Learned estimates of DFT results for known or invented materials.

With ML-r2SCAN with HSE06's shift, we obtain for amorphous Bi-B-O-N (cation ratio Bi:B = 75:25, N/(N+O) = 0.27) (remark: a learned potential made the glass; this method failed a lab check) a predicted Tauc bandgap Eg of 2.61 eV. Calculations on amorphous Si76La18Sc6 oxynitride with 20% N with ML-r2SCAN meta-GGA (remark: a learned potential made the glass) yield a predicted E_gap (incl. tail states) of 3.52 eV. Calculations on the C_As defect in AlIn3As4 (space group P-43m) with ML-HSE06 hybrid DFT (remark: further charges may be stable) yield a charge-state transition level (0/-) referenced to the VBM of 0.04 eV. Calculations on S in the Co matrix (T = 800 K) with ML-r2SCAN meta-GGA yield a ΔG_seg (bulk → GB) of -1.02 eV. Calculations on Sr3Pd on a-SiO2 with ML-r2SCAN meta-GGA (remark: a learned potential made the glass) yield a work of adhesion Wad for rigid separation of 2.51 J m-2. Calculations on MAX-phase Ti2GaN(10-10)/M'-GdTaO4(11-1) with ML-r2SCAN+rVV10 with HSE06 band edges (remark: this method failed a lab check; 4f levels left out) yield an n-type SBH of 0.95 eV. With ML-DD-r2SCANH with spin-orbit coupling, we obtain for GeSn6O8 (space group F-43m) a predicted energy gap of 2.93 eV. With ML-r2SCAN meta-GGA, we obtain for the v_La[0] defect in La5Si2B8 (space group Amm2) (La-rich) an E_f of 2.82 eV. Calculations on GdMg18In9Ta8O36 (space group P1) with ML-r2SCAN meta-GGA yield a ΔHf of -2.51 eV atom⁻¹. Calculations on Nb2Te2Se (space group C2/m) with ML-r2SCAN+rVV10 yield a ΔHf of -0.71 eV atom⁻¹. With ML-RPBE, we obtain for the (111) surface of CoRuAl2 (space group P4/mmm) a RPBE-calculated chlorine adsorption energy ΔE_Cl* of -1.04 eV. Calculations on La3RhSb2 (space group I4mm) with ML-r2SCAN meta-GGA yield a compression modulus of 60 GPa. Calculations on the YLF(101) (scheelite structure)/aluminum(111) interface with ML-r2SCAN+rVV10 with HSE06 band edges yield an n-type SBH of 3.21 eV. Calculations on Cs2Y2Sb2O7 (space group P-3m1) with ML-r2SCAN meta-GGA yield an effective mass of holes of 3.12 m_0. Calculations on Sr2PoTe (space group Pna21) with ML-r2SCAN meta-GGA yield an elastic shear modulus of 16.5 GPa. Calculations on amorphous Hf42Al33Si21Ta4 oxide with ML-r2SCAN+rVV10 (remark: a learned potential made the glass) yield a Young's modulus (Y) of 125 GPa. With ML-r2SCAN+rVV10, we obtain for cubic holmium monotelluride (100) on rhombohedral indium monoselenide (0001) (remark: this method failed a lab check) an ideal work of separation of 0.58 J m-2. Calculations on AgCa2I5 (space group C2/m) with ML-r2SCAN+rVV10 (remark: without LO-TO splitting) yield a highest-frequency Γ mode without LO–TO splitting of 197 cm-1. Calculations on the O_F defect in beta-aluminum trifluoride (in the growth that favours it most) with ML-r2SCAN with HSE06 band edges (remark: further charges may be stable) yield a defect formation energy E^f for a mid-gap Fermi level of 1.82 eV. With ML-r2SCAN+rVV10 with HSE06 band edges, we obtain for Pm-3m ScAl3(100) on Pmc21 AlGaN2(010) [wurtzite (10-10)] (remark: this method failed a lab check) an n-type SBH of 1.80 eV. Calculations on the hafnium–AlGaN2(000-1) interface with ML-r2SCAN meta-GGA yield a specific interface energy γi of -2.83 J m-2. Calculations on the (001) face of Zn4SiN4 (space group P21/m) with ML-r2SCAN meta-GGA yield an ionization potential (IP) of 4.13 eV. Calculations on α-Pt2Si(100)/trirutile magnesium tantalate (100) with ML-r2SCAN+rVV10 with HSE06 band edges (remark: this method failed a lab check) yield an n-type SBH of 0.82 eV. Calculations on β-Ga1.5In0.5O3/β-Al0.5In0.25Sc1.25O3 grown on β-Ga2O3(010) with an ML model of a dielectric-dependent hybrid + SOC (remark: this method failed a lab check) yield a band offset VBM(β-In0.5Ga1.5O3) − VBM(β-Al0.5In0.25Sc1.25O3) of -0.03 eV.